Predictions of a model fitted to DFT for known or invented materials:

Calculations on AcBi8Ge7SbTe19 [Cm] with ML-r2SCAN+rVV10 yield a compression modulus of 31.8 GPa.

Calculations on cubic CdSe(110)/tetragonal Ba<sub>2</sub>TiO<sub>4</sub>(110) with ML-r2SCAN+rVV10 (remark: this method failed a lab check) yield a work of separation W<sub>sep</sub> of 0.81 J/m².